Rough figures, taken from calculations and perturbed at random

approximate DFT-HSE06 run on monoclinic HfO₂ (P2₁/c), (W_Hf + La_Hf) complex finished: charge-state transition level (-/0) referenced to the VBM = 3.74 eV